# Approximate values from a learned model for possibly hypothetical materials

crystal; space group; system; functional; remark; result
La₂ZnSe₄; Cmc2₁; -; ML-r²SCAN+rVV10; -; E_form -1.87 eV atom⁻¹
Ag₂W₂O₇; P1̄; (010) slab, from the bulk band edges; ML-r2SCAN meta-GGA; -; ionization energy 6.64 eV
GaHfN₂; Cm; -; ML-DFT (PBEsol); -; shear modulus 94 GPa
Sn5SeS4; C2/m; -; ML-HSE06 hybrid DFT; -; estimated band gap 0.00 eV
ZnₓCd₁₋ₓSe (x = 0.4375)–Hg₀.₃₇₅Zn₀.₆₂₅Se₀.₆₂₅Te₀.₃₇₅ heterointerface (substrate: InP(001)); -; -; ML-HSE06+SOC; this method failed a lab check; barrier height for holes going from Zn₀.₄₃₇₅Cd₀.₅₆₂₅Se to Hg₀.₃₇₅Zn₀.₆₂₅Se₀.₆₂₅Te₀.₃₇₅ -0.69 eV
Sr₃Cr₃Mo₂P₆O₂₇; P1̄; (001) slab, from the bulk band edges; ML-r²SCAN+U; -; ionization energy 6.06 eV
amorphous In77Ga9Mg9P5 oxide; -; -; ML-r2SCAN meta-GGA; a learned potential made the glass; low-frequency dielectric constant 14.8
Rb₂CrO₄; Pnma; -; ML-r2SCAN meta-GGA; -; electron effective mass m* 8.4 m_0